Estimated by a model fitted to DFT

the PtCoO2(11-20)/Ca2Ge(100) interface was studied in ML-predicted r2SCAN+rVV10 (remark: this method failed a lab check: work of separation), where its work of separation W_sep equals 2.5 J/m².
the Ba3SnO(100)/Ta5N6(10-10) interface was studied in ML-predicted r2SCAN+rVV10, where its work of separation W_sep equals 2.8 J/m².
the ZrTe(10-10)/TaN(10-10) [P-6m2] interface was studied in ML-predicted r2SCAN+rVV10, where its work of separation W_sep equals 0.4 J/m².
Within ML-predicted r2SCAN+rVV10, the Ti2O(0001)/Pd4S(001) interface is found to have a work of separation W_sep of 5.4 J/m².
I4/mcm CoSn2(110) on Fm-3m Pd(111) was studied in ML-predicted r2SCAN+rVV10, where its work of separation W_sep equals 3.1 J/m².
the Y3Ge5(001)/Al(100) interface was studied in ML-predicted r2SCAN+rVV10, where its work of separation W_sep equals 2 J/m².
the ZnO(10-10)/OsAs2(010) interface was studied in ML-predicted r2SCAN+rVV10, where its work of separation W_sep equals 1.3 J/m².
Within ML-predicted r2SCAN+rVV10, the ErMg(111)/Rb2PtC2(11-20) interface (remark: this method failed a lab check: work of separation) is found to have a work of separation W_sep of 1.5 J/m².
the In(001)/TaAs2(20-1) interface was studied in ML-predicted r2SCAN+rVV10, where its work of separation W_sep equals 1.5 J/m².
Within ML-predicted r2SCAN+rVV10, the Al(111)/CsF(110) interface (remark: this method failed a lab check: work of separation) is found to have a work of separation W_sep of 0.6 J/m².
Within ML-predicted r2SCAN+rVV10, the Pt2Si3(0001)/Cu3Au(111) interface is found to have a work of separation W_sep of 2.5 J/m².
Within ML-predicted r2SCAN+rVV10, Cmcm YGe(001) on P63/mmc Ru2B3(10-12) is found to have a work of separation W_sep of 2.8 J/m².
Within ML-predicted r2SCAN+rVV10, the FePt(101)/InSb(111)A interface (remark: this method failed a lab check: work of separation) is found to have a work of separation W_sep of 2 J/m².
P42/ncm AuI(001) on P-4m2 Si3Ge(210) [diamond structure (310)] was studied in ML-predicted r2SCAN+rVV10, where its work of separation W_sep equals 0.4 J/m².
the Pd2Si(10-10)/LuTaO4(11-1) interface was studied in ML-predicted r2SCAN+rVV10 (remark: this method failed a lab check: work of separation), where its work of separation W_sep equals 0.9 J/m².
the Hf2Si(101)/Ba2NF(10-14) interface was studied in ML-predicted r2SCAN+rVV10 (remark: this method failed a lab check: work of separation), where its work of separation W_sep equals 1.6 J/m².
Within ML-predicted r2SCAN+rVV10, the NiGe(001)/NiO(100) interface (remark: this method failed a lab check: work of separation) is found to have a work of separation W_sep of 1.1 J/m².
Pnma Ca2SiO4(100) on Fm-3m LiCl(100) was studied in ML-predicted r2SCAN+rVV10, where its work of separation W_sep equals 0.8 J/m².
Within ML-predicted r2SCAN+rVV10, the Cu2GeTe3(101)/hexagonal BN(0001) interface (remark: this method failed a lab check: work of separation) is found to have a work of separation W_sep of 0.3 J/m².
Within ML-predicted r2SCAN+rVV10, the LaInO3(100)/Sr2Ta2O7(010) interface is found to have a work of separation W_sep of 1.2 J/m².
P63/mmc Ti3AlC2(0001) on I41/amd YSi2(103) was studied in ML-predicted r2SCAN+rVV10, where its work of separation W_sep equals 3.5 J/m².
Within ML-predicted r2SCAN+rVV10, P213 PtAl(100) on P21 HfZrO4(001) [ferroelectric hafnia (100)] (remark: this method failed a lab check: work of separation) is found to have a work of separation W_sep of 1.8 J/m².
the Sn(101)/Pr2O2Te(101) interface was studied in ML-predicted r2SCAN+rVV10 (remark: this method failed a lab check: work of separation), where its work of separation W_sep equals 0.7 J/m².
the PtSi(101)/Ba2ZnSb2(011) interface was studied in ML-predicted r2SCAN+rVV10 (remark: this method failed a lab check: work of separation), where its work of separation W_sep equals 1.8 J/m².